Formula & Method & Ideal work of separation (unrelaxed) [J m⁻²] \\
\hline
PtSe2 monolayer/Zn(10-10) & ML-r2SCAN+rVV10 & 0.50 \\
α-In2Se3 monolayer (octahedral In down)/IrTe2 & ML-r2SCAN+rVV10 & 0.33 \\